Estimates for ideal, clean interfaces

Formula  Method  Remark  Work of separation [J/m²]
TiSi₂(010) (Cmcm)/Nb₃Te₄(101̄0) interface  ML-predicted r2SCAN+rVV10  -  2
TaRu(101)/Si(111) interface  ML-predicted r2SCAN+rVV10  this method failed a lab check: work of separation  3.6